According to ML-r²SCAN, a neutral Rh vacancy defect (VRh) in TbRh₃Be₂ in P6/mmm (at the Rh-rich extreme) has an energy of formation of 2.06 eV.
At the ML-r²SCAN+rVV10 level, glassy gallium-silicon-tellurium (14 at.% Ga, 68 at.% Si and 18 at.% Te) (remark: a learned potential made the glass) shows a formation energy per atom (E_form) of 0.12 eV per atom.
According to an ML model of a dielectric-dependent hybrid + SOC, the interface of YLuO₃ with SrSnO₃, pseudomorphic on KNbO₃(001) (remark: this method failed a lab check) has a valence band offset of YLuO₃ with respect to SrSnO₃ of 1.22 eV.
At the ML-r²SCAN+rVV10 level, a neutral Ta vacancy defect (VTa) in Ta₄SiTe₄ in Pbam (at the Ta-rich extreme) shows an energy of formation of 3.46 eV.
At the ML-r²SCAN+rVV10 with HSE06 band edges level, P-3m1 TiTe2(0001) on P4/nmm BiOF(001) (remark: this method failed a lab check) shows an E_c − E_F at the interface of 1.83 eV.
According to ML-HSE, Tl₂Th₂As₃O in P4/nmm has an estimated E_gap of 0.00 eV.
At the ML-r²SCAN level, a film of YSe on AlGaN₂ (0001̄) shows an interfacial energy γ of 0.56 J/m^2.
At the ML-r²SCAN level, the (101) surface of BAuGe2 in I4/mmm shows a WF of 4.71 eV.
According to an ML model of a learned potential, glassy Te₂₅.₄Mg₁₆.₂O₄₀.₈N₁₇.₅ has a mass per unit volume of 4.40 g cm⁻³.
At the ML-r²SCAN level, ThGe7O16 in Cmmm shows a G of 128 GPa.
At the ML-r²SCAN+rVV10 with HSE06 band edges level, monolayer Bi2Se3 on Pb(110) (remark: this method failed a lab check) shows an E_c − E_F at the interface of -0.84 eV.
According to ML-r²SCAN+rVV10, Cr3TeSe2 in P63/mmc has a compression modulus of 73 GPa.
At the ML-r²SCAN level, Hf₂Ni₂MoAsW in P4̄2m shows a G of 90 GPa.
At the ML-r²SCAN level, Ca₂PCu₄Ge₄ in Immm shows a G of 52 GPa.
At the ML-r²SCAN with hybrid band edges level, an a-Ti₀.₆Ra₀.₄O₁.₆/4H-SiC gate stack (remark: a learned potential made the glass; this method failed a lab check) shows a conduction band discontinuity (Ti₀.₆Ra₀.₄O₁.₆ relative to 4H-SiC) of 0.18 eV.
At the ML-HSE06 + SOC level, the interface of Ga with InAlP (50% In), pseudomorphic on GaAs(001) (remark: this method failed a lab check) shows a valence band offset of Ga with respect to In₀.₅Al₀.₅P of 0.84 eV.
According to ML-HSE, a (010)-oriented surface of InGa₃O₆ in Pna2₁ (from the bulk band edges) has an ionization potential of 8.80 eV.
According to ML-r²SCAN, a (110)-oriented surface of In₁₁Rh₄Hg₉ in Cmmm has a WF of 4.11 eV.
According to ML-r²SCAN+rVV10, Cr10F12AgN3O6 in P-1 has a hole effective mass of 14.0 m_0.
According to ML-r²SCAN+rVV10, Tl2CdSe2 in R-3m (temperature: 300) has an isotropic average of the lattice thermal conductivity tensor at 300 K without isotopic disorder (phonon Boltzmann equation, r2SCAN meta-GGA) of 0.70 W m-1 K-1.
According to ML-r²SCAN, Nb₄ReC₄ in I4/m has an estimated E_gap of 0.00 eV.
According to ML-r²SCAN+rVV10 with HSE06 band edges, monolayer BiOCl supported on PdTe₂ (remark: this method failed a lab check) has an E_c − E_F at the interface of 0.11 eV.
At the ML-r²SCAN+rVV10 level, amorphous Ta49Bi28Ti13La10 oxide (remark: a learned potential made the glass) shows a Young's modulus E of 78 GPa.
According to ML-r²SCAN+rVV10 on a learned potential's paths, Zn vacancy diffusion in ZnBi₂O₄ in C2/m (ion charge: 2, path: the easiest) has a diffusion energy barrier of 1.03 eV.